These calculated values have been blurred a little, so none is exact.

In this work, the conduction band offset E$_{c}$(AlSb) − E$_{c}$(Ba$_{3}$W$_{2}$O$_{9}$) for F-43m AlSb(110) on R-3c Ba3W2O9(11-20) at the approximate r²SCAN+rVV10 with HSE06 band edges level is about -2.71 eV.
In this work, the 3D migration barrier for Na$_{i}$ diffusion in ordered zinc blende SiGe (q=+1) at the approximate r2SCAN level is about 1.53 eV.
According to approximate r2SCAN, the lowest energy found at a separation of 2.95 Å relative to the nearest-neighbor pair (charge state +3) for a substitutional P dopant paired with a substitutional S dopant in cubic diamond (carbon) (remark: P_C–S_C(+3) may not be converged) equals -1.6 eV.
In the approximate HSE06+SOC description of the junction between AlAs and GaP on a (001) GaP$_{0.875}$Sb$_{0.125}$ substrate, the valence band offset E$_{v}$(AlAs) − E$_{v}$(GaP) is about 0.05 eV.
Within the approximate HSE06 approximation, the valence band offset E$_{v}$(Al$_{0.25}$Ga$_{0.75}$As) − E$_{v}$(GaAs) for the junction between the Al$_{0.25}$Ga$_{0.75}$As layer and the underlying (001)-oriented GaAs takes the value -0.2 eV.
